Machine-learning estimates for known or invented materials (not simulated directly)

Q: What does ML-r2SCAN with HSE06 band edges give for V_O in zinc aluminate (Imma, orthorhombic) (in the growth that favours it most) (remark: further charges may be stable)?
A: The defect formation energy at mid-gap is 2.37 eV.

Task: estimate the ML-r²SCAN result for a crystalline NbZrC₂ gate on a-HfSiO₄ (remark: a learned potential made the glass; this method failed a lab check).
Answer: effective work function of the metal on the dielectric 4.28 eV

Task: estimate the ML-r²SCAN result for Y₁₂MgB₅ (Immm, orthorhombic).
Answer: modulus of elasticity in shear 34.6 GPa

Q: What does an ML model of a dielectric-dependent hybrid + spin-orbit coupling give for BaSn0.5Ti0.5O3/CaHfO3 on LaInO3(001) (remark: this method failed a lab check)?
A: The Ec(second layer) - Ec(first layer) is 1.75 eV.

Q: What does ML-r2SCAN+U give for NiPt₂F₈ (C2/m, monoclinic) (at 300 K)?
A: The lattice thermal conductivity without isotope scattering is 3.9 W m⁻¹ K⁻¹.

Q: What does ML-HSE06 give for K on Cs's site in CsGdMnTe3 (Cmcm) (remark: further charges may be stable)?
A: The trap level Et − Ev (0/1−) is 2.21 eV.

Task: estimate the ML-r2SCAN with HSE06 band edges result for V_O in Ca₂Gd₂O₅ (Pbam, orthorhombic) (remark: further charges may be stable).
Answer: trap level Et − Ev (1+/0) 3.91 eV

Q: What does ML-r2SCAN+rVV10 give for a film of Ga(010) on Ti-terminated Ti₅Si₃(0001) (Mn5Si3 structure) (remark: this method failed a lab check)?
A: The work of separation (WoS) is 2.73 J m-2.

Task: estimate the ML-r2SCANh result for BaGa2As2O (P63mc).
Answer: static k value 13.1

Task: estimate the ML-r²SCAN result for a TaMo gate on a-SiO₂ (remark: a learned potential made the glass; this method failed a lab check).
Answer: effective work function of the metal on the dielectric 4.01 eV

Task: estimate the ML-r2SCAN+rVV10 result for the (100) facet of CaBeSe₃S (P-1, triclinic).
Answer: E_vac − E_VBM 5.48 eV

Task: estimate the ML-HSE06 result for the (111) facet of Tb₂Mg₉SnSe₇S₆ (Fd-3m, cubic) (from the bulk band edges) (remark: 4f levels left out).
Answer: E_vac − E_VBM 5.08 eV

Task: estimate the ML-r²SCAN result for the (011) facet of RbSc(SeO₃)₂ (Pnma, orthorhombic).
Answer: E_vac − E_VBM 5.79 eV

Task: estimate the ML-r2SCAN+rVV10 result for Tl₂PbMgBr₆ (P3, trigonal).
Answer: effective mass of electrons 0.76 m0

Task: estimate the ML-HSE06 result for amorphous As₀.₄₁Se₀.₃Si₀.₂₅Ga₀.₀₄ (remark: a learned potential made the glass).
Answer: estimated gap without tail states 2.10 eV

Q: What does ML-r2SCAN+rVV10 give for ZnIn2SiSbCl9 (R-3m)?
A: The hole effective mass is 2.11 m0.